ML estimates for real and hypothetical materials (not first-principles results)

* Sb6Eu5Sn9 in Cmcm: ML-r2SCAN meta-GGA spin polarisation at Fermi level 34 %
* ordered BaSn0.75Ge0.25 in Pmm2, orthorhombic: ML-r2SCAN meta-GGA states at the Fermi level 0.309 per eV per atom